Surrogate-model predictions

| Crystal | Functional | Remark | Ideal work of separation (W_sep) [J m⁻²] |
|---|---|---|---|
| cubic Mo(111)/orthorhombic AgCuS(001) interface | ML-estimated r2SCAN+rVV10 | this method failed a lab check: work of separation | 3.22 |
| hexagonal C(0001)/cubic ScNiBi(100) interface | ML-estimated r2SCAN+rVV10 | this method failed a lab check: work of separation | 0.55 |
| hexagonal MgB₂(10-11)/tetragonal In(101) interface | ML-estimated r2SCAN+rVV10 | - | 1.4 |
| Pbam Ru5Si3(110) on Pm-3m CoGa(110) | ML-estimated r2SCAN+rVV10 | - | 4.02 |